Estimates for ideal, clean interfaces

Formula, Functional, Remark, Work of separation [J/m²]
orthorhombic CrB(010)/monoclinic CaGa4O7(100) interface, estimated r2SCAN+rVV10, this method failed a lab check: work of separation, 2.61
I4/mcm TiSb2(101) on Fm-3m Li2S(110), estimated r2SCAN+rVV10, this method failed a lab check: work of separation, 0.75
hexagonal ZrB2(10-11)/orthorhombic Ir2Si(010) interface, estimated r2SCAN+rVV10, -, 4.23
orthorhombic ScGe2(010)/tetragonal Hf2Si(211) interface, estimated r2SCAN+rVV10, -, 3.36
tetragonal Ta3B2(110)/rhombohedral Ca2PI(10-14) interface, estimated r2SCAN+rVV10, this method failed a lab check: work of separation, 1.7
cubic TiN(100)/CsCl-type NdCd(100) interface, estimated r2SCAN+rVV10, -, 1.63
fluorite-type NiSi2(110)/tetragonal TiGa3(001) interface, estimated r2SCAN+rVV10, -, 2.91
rock-salt PaN(111)/fcc Ag(111) interface, estimated r2SCAN+rVV10, -, 2.67
hexagonal Zn(0001)/trigonal CaCd2Sb2(10-11) interface, estimated r2SCAN+rVV10, this method failed a lab check: work of separation, 0.82
SiC(110) (F-43m)/monoclinic HgCdO2(11-1) interface, estimated r2SCAN+rVV10, -, 2.64
cubic LaPb3(100)/cubic ErAuSn(110) interface, estimated r2SCAN+rVV10, this method failed a lab check: work of separation, 1.72
hexagonal Tc(0001)/rock-salt KH(110) interface, estimated r2SCAN+rVV10, this method failed a lab check: work of separation, 1.24
Cu3Au(111) on AlF3(01−12) (rhombohedral trifluoride structure), estimated r2SCAN+rVV10, this method failed a lab check: a work of adhesion's change between two substrates, 0.38
tetragonal Sr2Nb5O9(001)/monoclinic Bi2O3(010) interface, estimated r2SCAN+rVV10, this method failed a lab check: work of separation, 0.79
cubic Sr3SnO(100)/tetragonal MoO2(001) interface, estimated r2SCAN+rVV10, -, 2.49
Immm Sr2PdO3(001) on Cmcm Ta3N5(001), estimated r2SCAN+rVV10, -, 1.4
F-43m BN(110) on R-3c AlF3(01-12), estimated r2SCAN+rVV10, -, 0.59
tetragonal Ta2Si(101)/β-WP2(010) interface, estimated r2SCAN+rVV10, -, 2.79
orthorhombic KO(010)/tetragonal SrHCl(001) interface, estimated r2SCAN+rVV10, -, 0.18
C15 ZrW2(100)/pyrochlore Bi2Ru2O7(111) interface, estimated r2SCAN+rVV10, -, 4.42
trigonal GeO2(10-10)/tetragonal Ca3BN3(110) interface, estimated r2SCAN+rVV10, -, 1.81
interface between Mg(0001) and ZnWO4(010), estimated r2SCAN+rVV10, this method failed a lab check: a work of adhesion's change between two substrates, 1.09
cubic Rb3AuO(100)/monoclinic InGa3N4(010) [wurtzite (11-20)] interface, estimated r2SCAN+rVV10, -, 1.01
tetragonal Rb2HgO2(001)/cubic BaSnO3(110) interface, estimated r2SCAN+rVV10, -, 0.38
cubic ThN(100)/cubic Ir(100) interface, estimated r2SCAN+rVV10, -, 3.95
bcc Li(110)/α-MoGe2(100) interface, estimated r2SCAN+rVV10, -, 2.08
I-4 Ti3Ge(110) on P3121 BeF2(10-10), estimated r2SCAN+rVV10, this method failed a lab check: work of separation, 1.11
tetragonal TiAl3(112)/rhombohedral Bi(01-12) interface, estimated r2SCAN+rVV10, -, 1.5
P63/mmc SrAgP(10-10) on Fm-3m MgO(100), estimated r2SCAN+rVV10, -, 0.52
fcc Cu(100)/tetragonal Ta2Si(101) interface, estimated r2SCAN+rVV10, -, 3.91
orthorhombic Ag3Sn(100)/cubic ZrRh3(110) interface, estimated r2SCAN+rVV10, -, 3.13
rhombohedral Ni3S2(10-11)/hexagonal WSe2(0001) interface, estimated r2SCAN+rVV10, this method failed a lab check: work of separation, 0.45